Values estimated by a neural network.

Within ML-r2SCAN, Cu3Ga5Rh5Sr4 (#51) is found to have an ε_2 at 0.75 eV excluding the intraband (Drude) term of 48.7. BIn4Zr5 (#123) was studied in ML-r2SCAN, where its ε_2 at 0.75 eV excluding the intraband (Drude) term equals 31.8. IrMnTa2 (#225) was studied in ML-r2SCAN, where its ε_2 at 0.75 eV excluding the intraband (Drude) term equals 42.7. Within ML-r2SCAN, Ag7Al4AuFe10 (#187) is found to have an ε_2 at 0.75 eV excluding the intraband (Drude) term of 52. AlCuGeHf (#129) was studied in ML-r2SCAN, where its ε_2 at 0.75 eV excluding the intraband (Drude) term equals 34.3. Within ML-r2SCAN, Al2AuPd3Y2 (#156) is found to have an ε_2 at 0.75 eV excluding the intraband (Drude) term of 44.8. Ca3Mg2Zn (#63) was studied in ML-r2SCAN, where its ε_2 at 0.75 eV excluding the intraband (Drude) term equals 54. Ba4Cu6Ge3Te16U (#40) was studied in ML-r2SCAN+rVV10, where its ε_2 at 0.75 eV excluding the intraband (Drude) term equals 3.33. Within ML-r2SCAN, YCo3 (R-3m) is found to have an ε_2 at 0.75 eV excluding the intraband (Drude) term of 57. MoReSi2 (#99) was studied in ML-r2SCAN, where its ε_2 at 0.75 eV excluding the intraband (Drude) term equals 14.5. Ag2K (#227) was studied in ML-r2SCAN, where its ε_2 at 0.75 eV excluding the intraband (Drude) term equals 18.4. Fe2In2NbPt9 (#141) was studied in ML-r2SCAN, where its ε_2 at 0.75 eV excluding the intraband (Drude) term equals 45.4. Within ML-r2SCAN, Zr3In2Cu6Sn3Au13 (P21/m) is found to have an ε_2 at 0.75 eV excluding the intraband (Drude) term of 66. Within ML-r2SCAN, Ag2Co8HfMnZn16 (#155) is found to have an ε_2 at 0.75 eV excluding the intraband (Drude) term of 51. Within ML-r2SCAN, La5Ta6Cr5 (P4/mmm) is found to have an ε_2 at 0.75 eV excluding the intraband (Drude) term of 52. Within ML-r2SCAN, BaCa4Mg6Pt3Sr (#216) is found to have an ε_2 at 0.75 eV excluding the intraband (Drude) term of 50.2. Within ML-r2SCAN+rVV10, IrMg2S (#11) is found to have an ε_2 at 0.75 eV excluding the intraband (Drude) term of 5.3. Au6CaCo (#123) was studied in ML-r2SCAN, where its ε_2 at 0.75 eV excluding the intraband (Drude) term equals 58. Within ML-r2SCAN, Al2Ba3Zn7 (#139) is found to have an ε_2 at 0.75 eV excluding the intraband (Drude) term of 41.2. Within ML-r2SCAN, La5MgPd6 (#71) is found to have an ε_2 at 0.75 eV excluding the intraband (Drude) term of 37.4. Within ML-r2SCAN, Ta9Nb2 (C2/m) is found to have an ε_2 at 0.75 eV excluding the intraband (Drude) term of 10.3. BCoLaRh2 (#123) was studied in ML-r2SCAN, where its ε_2 at 0.75 eV excluding the intraband (Drude) term equals 14.2. Co2Hf3Pt4 (#12) was studied in ML-r2SCAN, where its ε_2 at 0.75 eV excluding the intraband (Drude) term equals 38.1. Within ML-r2SCAN, Ba20Ca2Cu3 (#59) is found to have an ε_2 at 0.75 eV excluding the intraband (Drude) term of 35.8.